| Formula | Method | Remark | Result |
|---|---|---|---|
| a-Ni₄₂Se₅₈ (at.%, ρ = 2.270 g/cm³) | ML-r2SCAN+rVV10 | a learned potential made the glass | formation energy relative to the pure elements -0.2 eV/atom |
| P6/mmm Li3N(10-10) on F-43m ZnSe(110), fit 2 | ML-r2SCAN+rVV10 with HSE06 band edges | - | valence band offset ΔE_v (positive if lower in ZnSe) 1.2 eV |